Crystal, Space group, Case, Functional, Remark, Result
Sc8CTe3Se3, "R-3m, No. 166", -, ML-DFT (r2SCAN), -, shear modulus 46.6 GPa
Y3Pd2Ni3, "P4/mmm, No. 123", (111) facet, ML-DFT (r2SCAN), -, work function 3.31 eV
Ni4Nb2O9, "P-3c1, No. 165", (0001) facet, ML-DFT (r2SCAN), -, ionization energy 5.16 eV
AlAsF6, "R-3, No. 148", -, ML-hybrid DFT (HSE06), -, electronic permittivity 2.34
Li2SrGeS4, "Pc, No. 7", (010) facet, ML-DFT (r2SCAN), -, surface energy 0.41 J/m2
Y3NiIn2, "P4/mmm, No. 123", "v_{Ni}^{×} center, nickel chemical potential at its upper limit", ML-DFT (r2SCAN), -, defect formation energy 0.77 eV
a-Ge30As9Te61, -, -, ML-r2SCAN+rVV10, a learned potential made the glass, density 5.35 g/cm³
Ag6W3O8(TeO3)4, "C2/c, No. 15", F_{Te} center, ML-hybrid DFT (HSE06), further charges may be stable, transition level above valence band (0/-1) 0.85 eV
Mg2Sn5F14, Fm-3m, -, ML-DFT (r2SCAN), -, mean linear thermal expansion at 300 K 25.4 ppm/K
amorphous 27.2Al2O3-27.2B2O3-40SiO2-5.6La2O3 (mol%), -, -, ML-r2SCAN with HSE06's shift, a learned potential made the glass; this method failed a lab check, predicted Tauc gap 6.77 eV
amorphous 41ZnO-40SiO2-19MgO (mol%), -, -, ML-DFT (r2SCAN), a learned potential made the glass, static dielectric constant 8.2
La2Ni3–β-Ga2O3(-201) interface, -, -, ML-DFT (r2SCAN), -, interface energy -4.05 J/m²
Ag(001) on SrMoO4(001) (scheelite structure), -, -, ML-r2SCAN+rVV10 with HSE06 band edges, -, electron barrier 0.81 eV
CaSc2SnBr2O4, "P-1, No. 2", -, ML-r2SCAN+U, -, hole mass 1.72 m_e
CsAgThTe3, "Cmcm, No. 63", (021) facet, an ML model of the study of adsorption in HSE06 (starting from r2SCAN+rVV10's structures), -, adsorption energy of S by HSE06 -0.09 eV
amorphous Zn58Al28W14 oxide, -, -, ML-r2SCAN+rVV10, a learned potential made the glass, formation energy -2.20 eV/atom